About these data: all values are estimated by a machine-learned model of the named method and are neither calculated nor measured. Some random noise has been added.

We consider a single Ti interstitial at the interface of Si(001) with an overlayer of amorphous Zr0.7La0.3O1.85 (remark: an idealized interface; a learned potential made the glass), for which the surrogate r2SCAN best-site segregation energy (interface minus semiconductor interior) is -1.31 eV.
In the surrogate r2SCAN description of the Ni3Ge (Cu3Au type)/Ge(110) heterointerface hosting interstitial Cr (remark: an idealized interface), the minimum segregation energy (interface minus semiconductor interior, at the most favourable site) is -2.7 eV.
Surrogate r2SCAN predicts the segregation energy (minimum dopant energy over interface sites minus its energy within the semiconductor) for an interface between Y2In and Si(111) containing the Sb_Si substitutional defect (remark: an idealized interface) to be about -0.4 eV.
The dopant segregation energy (best interface site relative to the semiconductor interior, negative if the interface is preferred) that surrogate r2SCAN assigns to an interstitial Mn atom at the interface that Si(111) forms with RhSn2 (relaxed from COD 1523795) (remark: an idealized interface) is about -1.90 eV.
For N at an interstitial site at the TiAl2 (relaxed from COD 1528043)/Si(001) interface (remark: an idealized interface), the interface segregation energy (referenced to the dopant inside the semiconductor, negative if the best interface site attracts it) at the surrogate r2SCAN level of theory is about -3.2 eV.
Surrogate r2SCAN | one Mn atom in an interstitial position in the interfacial region of PtAl2 (relaxed from COD 9009032)/Si(110) (remark: an idealized interface) | bulk-to-interface segregation energy | -1.6 eV
With surrogate r2SCAN, the best-site segregation energy for substitutional As on the Ge site in the interfacial region of Sc3Si5/Ge(001) (remark: an idealized interface) is -1.7 eV.
The surrogate r2SCAN prediction for the best-site segregation energy of Ga on the Si sublattice at an interface site in the amorphous Ti0.8B0.2O1.63N0.18/SiGe(001) stack (remark: an idealized interface; a learned potential made the glass) is -0.3 eV.
Estimated segregation energy per atom (most stable interface position minus a position inside the semiconductor) for the O_i defect at the Cd/Si(111) interface (remark: an idealized interface) (surrogate r2SCAN): 0.00 eV.
The short answer is that the surrogate r2SCAN minimum segregation energy (interface minus semiconductor interior, at the most favourable site) for substitutional Te at the Si(001) face beneath a layer of NiAs2 (remark: an idealized interface) is -1.5 eV.
We consider YIn3 on Si(001) with the Ge_Si substitutional defect at the interface (remark: an idealized interface), for which the surrogate r2SCAN best-site segregation energy (interface minus semiconductor interior) is -0.2 eV.
Modelling the W_i defect at the interface that SiGe(001) forms with Sc (hcp) (remark: an idealized interface) with surrogate r2SCAN, one finds that the segregation energy (dopant energy at the best interface site minus that inside the semiconductor) is about -1.3 eV.
Property: best-site segregation energy (interface minus semiconductor interior); system: an extra vanadium atom between lattice sites where Mo3Ge meets Si(110) (remark: an idealized interface); surrogate r2SCAN value: -2.48 eV.
The surrogate r2SCAN data give the segregation energy for substitutional P on the Si site in the interfacial region of La3In/Si(001) (remark: an idealized interface) as -1.15 eV.
The interface segregation energy that surrogate r2SCAN assigns to an extra Al atom between lattice sites at the TaAl3 (relaxed from COD 4312726)/Ge(110) interface (remark: an idealized interface) is -1.4 eV.
We report the surrogate r2SCAN solute segregation energy (energy with the dopant at its preferred interface site less that with it in the semiconductor) for one Mn atom in an interstitial position where Ca5Ge3 (relaxed from COD 1525750) meets Si(110) (remark: an idealized interface) as -1.2 eV.
For the best-site segregation energy (interface minus semiconductor interior) for substitutional Zn on the Si site at an interface site in the Mo2C/SiGe(001) stack (remark: an idealized interface), the surrogate r2SCAN value is about -1.42 eV.
